Estimates, from a fitted model

Columns: ML-estimated formation enthalpy [eV/at.]; ML-estimated thermal conductivity [W/(m K)]
Li3Te3B is -0.64, 1.65
NaGaF4 is -3.01, 3.68
CeAl4 is -0.39, 21.9
RbSc3Se5 is -1.86, 1.87
rubidium strontium fluoride is -3.67, 2.37
HfH2O3 is -2.44, 3.73
NiN6 is 0.61, 5.8
Co2SO2 is -1.10, 5.1
In0.692Ir0.017Pd0.831Au0.46 is -0.48, 30.2
PbLu2O4 is -3.03, 2.21
Cs9Tb3Cd2Ag3Cl25 is -2.09, 0.405
Cu2P is -0.13, 36.6
Pm2Se3 is -2.13, 1.39
S3O8 is -1.20, 2.66
CaSn2 (Pbca, no. 61) is -0.51, 15.0
Sc4Hf3O12 is -3.90, 3.19